Estimates, from a fitted model

Columns: ML-estimated band gap [eV]; ML-estimated Debye temperature θ_D [kelvin]
Ho2 Se3 is 2.01, 228
Li4Sr(LaO3)2 is 5.21, 460
Be2 O7 Si1 Tm2 is 6.95, 576
In1 Sb1 Se9 Tb4 is 1.47, 222
Cs3P2Cl9 is 3.29, 157
Fe2.9Co0.1P4O14 is 2.76, 528
Ba1 Cu2 O4 Si1 is 2.92, 358
Ga1 Ge1 H1 Sr1 is 0.76, 334
Ag1 In3 S5 is 1.76, 225
Au2 Cl1 Dy1 O4 is 1.99, 252
MnAg2Sb4Te4S4 is 0.73, 164
Ca4 S12 Si1 Y5 is 2.80, 346
rhombohedral P0.3As0.7I3 (R-3) is 2.09, 109
Cs0.05K0.95TmS2 is 3.98, 290
Bi1 O1 S1 Zn1 is 1.52, 228
Rb1.2K0.8CdSiS4 is 3.46, 213